A fitted model's guesses for known or invented materials (not first-principles results):

Within ML-r2SCAN meta-GGA, La3Mn2Rh7 (#166) is found to have a ρλ figure of merit along the worst transport axis of 28 ×10⁻¹⁶ Ω m².

ordered Zr3Se0.5S0.5 (#139) was studied in ML-r2SCAN meta-GGA, where its ρλ figure of merit along the worst transport axis equals 31 ×10⁻¹⁶ Ω m².

LaRuIrGa2 (#129) was studied in ML-r2SCAN meta-GGA, where its ρλ figure of merit along the worst transport axis equals 41 ×10⁻¹⁶ Ω m².

Mn2Pd2PtAu2 (C2/m) was studied in ML-r2SCAN meta-GGA, where its ρλ figure of merit along the worst transport axis equals 26 ×10⁻¹⁶ Ω m².

Within ML-r2SCAN meta-GGA, Er2Ni12As7 (#174) is found to have a ρλ figure of merit along the worst transport axis of 49 ×10⁻¹⁶ Ω m².

Si2SnRh2 (#26) was studied in ML-r2SCAN meta-GGA, where its ρλ figure of merit along the worst transport axis equals 61 ×10⁻¹⁶ Ω m².

Ba9Mg6Hg25 (#36) was studied in ML-r2SCAN meta-GGA, where its ρλ figure of merit along the worst transport axis equals 65 ×10⁻¹⁶ Ω m².

Within ML-r2SCAN meta-GGA, La2Ti4AsP3 (#115) is found to have a ρλ figure of merit along the worst transport axis of 59 ×10⁻¹⁶ Ω m².

Ag3TeS4 (#31) was studied in ML-r2SCAN+rVV10, where its ρλ figure of merit along the worst transport axis equals 121 ×10⁻¹⁶ Ω m².

Within ML-r2SCAN meta-GGA, Mg9In6Os3Pd5 (P-3m1) is found to have a ρλ figure of merit along the worst transport axis of 30 ×10⁻¹⁶ Ω m².

Within ML-r2SCAN meta-GGA, LaCo4Se6 (#63) is found to have a ρλ figure of merit along the worst transport axis of 141 ×10⁻¹⁶ Ω m².

Within ML-r2SCAN+rVV10, Ba3SrCa4Zn6As8Rh2 (#123) is found to have a ρλ figure of merit along the worst transport axis of 514 ×10⁻¹⁶ Ω m².

Within ML-r2SCAN meta-GGA, HfTa2Ti14PtRh2 (#84) is found to have a ρλ figure of merit along the worst transport axis of 21 ×10⁻¹⁶ Ω m².

Within ML-r2SCAN meta-GGA, BaCaIn3Si5 (#115) is found to have a ρλ figure of merit along the worst transport axis of 97 ×10⁻¹⁶ Ω m².

N6Al5 (#8) was studied in ML-r2SCAN meta-GGA, where its ρλ figure of merit along the worst transport axis equals 124 ×10⁻¹⁶ Ω m².

Y5Al6Co7Ni6 (R-3m) was studied in ML-r2SCAN meta-GGA, where its ρλ figure of merit along the worst transport axis equals 36 ×10⁻¹⁶ Ω m².

Rh2In3Sb (#42) was studied in ML-r2SCAN meta-GGA, where its ρλ figure of merit along the worst transport axis equals 22 ×10⁻¹⁶ Ω m².

RhCoIr (#194) was studied in ML-r2SCAN meta-GGA, where its ρλ figure of merit along the worst transport axis equals 14 ×10⁻¹⁶ Ω m².

Y2Ru3Si5 (#128) was studied in ML-r2SCAN meta-GGA, where its ρλ figure of merit along the worst transport axis equals 81 ×10⁻¹⁶ Ω m².

Y3Ti3CrRh7 (#123) was studied in ML-r2SCAN meta-GGA, where its ρλ figure of merit along the worst transport axis equals 33 ×10⁻¹⁶ Ω m².

Pt6Mn8Zn (#148) was studied in ML-r2SCAN meta-GGA, where its ρλ figure of merit along the worst transport axis equals 31 ×10⁻¹⁶ Ω m².

Mg3Sc2Co9Si8 (#156) was studied in ML-r2SCAN meta-GGA, where its ρλ figure of merit along the worst transport axis equals 45 ×10⁻¹⁶ Ω m².

Ba4GaCu5Rh3 (I4/m) was studied in ML-r2SCAN meta-GGA, where its ρλ figure of merit along the worst transport axis equals 43 ×10⁻¹⁶ Ω m².

Mg5Al6Zn (#71) was studied in ML-r2SCAN meta-GGA, where its ρλ figure of merit along the worst transport axis equals 9 ×10⁻¹⁶ Ω m².

Within ML-r2SCAN meta-GGA, SrPd4Si6 (#121) is found to have a ρλ figure of merit along the worst transport axis of 30 ×10⁻¹⁶ Ω m².

TiAu5Ga (#123) was studied in ML-r2SCAN meta-GGA, where its ρλ figure of merit along the worst transport axis equals 21 ×10⁻¹⁶ Ω m².

Within ML-r2SCAN meta-GGA, Sr3AuSi2 (Pnma) is found to have a ρλ figure of merit along the worst transport axis of 140 ×10⁻¹⁶ Ω m².

Mg2CoTcGe2 (#72) was studied in ML-r2SCAN meta-GGA, where its ρλ figure of merit along the worst transport axis equals 51 ×10⁻¹⁶ Ω m².

Sc8PbC5O5 (#123) was studied in ML-r2SCAN meta-GGA, where its ρλ figure of merit along the worst transport axis equals 279 ×10⁻¹⁶ Ω m².

La2Pd6SnMg (#12) was studied in ML-r2SCAN meta-GGA, where its ρλ figure of merit along the worst transport axis equals 28 ×10⁻¹⁶ Ω m².

Pt2Tc3Ag4 (#69) was studied in ML-r2SCAN+rVV10, where its ρλ figure of merit along the worst transport axis equals 26 ×10⁻¹⁶ Ω m².

Within ML-r2SCAN meta-GGA, Ru7AlSb2As2 (I4/mmm) is found to have a ρλ figure of merit along the worst transport axis of 51 ×10⁻¹⁶ Ω m².